According to ML-DFT (r2SCAN), AlZn2PdY4 (R-3m, rhombohedral) has an estimated electronic band gap of 0.00 eV.
At the ML-DFT (r2SCAN) level, YMg3Hf12C4N12 (Fmm2) shows an estimated electronic band gap of 0.00 eV.
According to ML-r2SCAN+rVV10, Pd3P14 (P2_1/c, monoclinic) has an estimated electronic band gap of 0.45 eV.
According to ML-r2SCAN+rVV10, ZrSn4O10 (P-1) has an estimated electronic band gap of 2.48 eV.
At the ML-r2SCAN+rVV10 level, YGe2IrPb2 (Pm, monoclinic) shows an estimated electronic band gap of 0.00 eV.
According to ML-DFT (r2SCAN), KSc2Ga3CoIr3S9 (P63/mcm) has an estimated electronic band gap of 0.40 eV.
According to ML-DFT (r2SCAN), In2Ir2CoZnHf2 (P-4m2, tetragonal) has an estimated electronic band gap of 0.00 eV.
According to ML-DFT (r2SCAN), Sn2IrAl6 (P-62m, hexagonal) has an estimated electronic band gap of 0.00 eV.
At the ML-DFT (r2SCAN) level, ordered Hf0.75Zr0.25Mn2Nb (Imm2, orthorhombic) shows an estimated electronic band gap of 0.00 eV.
According to ML-r2SCAN+U, CuCoCdSi2Ge2O11 (C2, monoclinic) has an estimated electronic band gap of 0.99 eV.
At the ML-DFT (r2SCAN) level, Au4Pt5MoZn2Ba2 (Pmmm, orthorhombic) shows an estimated electronic band gap of 0.00 eV.
At the ML-r2SCAN+rVV10 level, BiAgCaTe3 (P2_1/m, monoclinic) shows an estimated electronic band gap of 1.06 eV.
At the ML-DFT (r2SCAN) level, CaLa2Mg5 (Cmmm) shows an estimated electronic band gap of 0.00 eV.
At the ML-DFT (r2SCAN) level, NaSrAgSiS4 (P-1) shows an estimated electronic band gap of 2.51 eV.
At the ML-DFT (r2SCAN) level, Tl2Pd4AgSn3 (P-4m2) shows an estimated electronic band gap of 0.00 eV.
At the ML-DFT (r2SCAN) level, ordered Ba0.5Sr0.5Ga2PtRh (I-4m2, tetragonal) shows an estimated electronic band gap of 0.00 eV.